About these data: all values are estimated by a machine-learned model of the named method and are neither calculated nor measured. Some random noise has been added.

For the gold adatom immediately neighbouring a single vanadium adatom in monolayer WSe$_{2}$, the pair binding strength (energy by which the neutral pair lies below its separate neutral constituents) expected from ML-estimated HSE is 1.9 eV.
For the pair binding energy (positive if bound) for neutral pair from neutral constituents of an Ag interstitial defect complexed with a N interstitial defect in zinc(II) oxide (ZnO), ML-estimated HSE yields about 2.2 eV.
For Ge on Zn's site next to S on Te's site in ZnTe (F-43m), the binding energy (positive if they attract) (between neutral defects) expected from ML-estimated HSE is 0.4 eV.
Question: For a Hf-on-Ga substitution complexed with a Nb-on-Ga substitution in zinc blende GaAs (F-43m), what is the pair binding energy (energy released on pairing) for neutral pair from neutral constituents in ML-estimated HSE? Answer: 0.69 eV.
If ML-estimated HSE is used for interstitial Ag next to interstitial Zn in 2H-MoS2 (P63/mmc), the resulting E_b (isolated defects minus complex) for neutral pair from neutral constituents is 0.8 eV.
Estimated association energy (positive means attraction) for neutral pair from neutral constituents for the Au-Ru pair (Auᵢ–Ruᵢ) in C-type Sc₂O₃ (ML-estimated HSE): 2.7 eV.
This section concerns the iron–niobium complex (Feᵢ–Nbᵢ) in zincblende zinc sulfide, whose binding energy (positive if they attract) (between neutral defects) in ML-estimated HSE is 2.57 eV.
For the Al-Br pair (Al$_{Mg}$–Br$_{O}$) in magnesia (MgO) (Fm-3m), we find the ML-estimated HSE association energy for neutral defects (isolated defects minus complex) to be 0.3 eV.
The ML-estimated HSE number for the association energy for neutral pair from neutral constituents (energy released on pairing) of a pair made of a sulfur dopant on a fluorine site and interstitial oxygen (S_F–Oᵢ) in fluorite calcium fluoride is about 3.27 eV.
The ML-estimated HSE result for the binding energy (positive if they attract) (between neutral defects) of Hf on Ge's site next to interstitial Cl in alpha-quartz GeO2 (P3121) is 1.4 eV.
Checked the ML-estimated HSE Eb for neutral defects (positive = bound) for a complex of silicon replacing nitrogen and yttrium replacing gallium in wurtzite gallium nitride (P6_3mc) and got about 0.3 eV.
Here the binding energy E_b for neutral pair from neutral constituents (positive = bound) for Sr on Zn's site next to interstitial S in zinc-blende ZnS (F-43m) is given by ML-estimated HSE as 1.1 eV.
The table lists the ML-estimated HSE binding energy (positive if they attract) (between neutral defects) for the vacancy-Pt pair (Vac$_{Si}$–Pt$_{i}$) in zircon-type hafnium silicate as 10.2 eV.
This section concerns the ($\mathrm{As_{N}}$ + $\mathrm{Mn_{i}}$) complex in sinoite (N$_2$OSi$_2$), whose pair binding energy (neutral defects, isolated defects minus complex) in ML-estimated HSE is 0.8 eV.
Q: What is the ML-estimated HSE pairing energy for neutral pair from neutral constituents (positive means attraction) for the Cl(As)–Cl(i) complex in CuAu-I ordered GaInAs2 (P-4m2, ordered mixed crystal)? A: 2.2 eV.
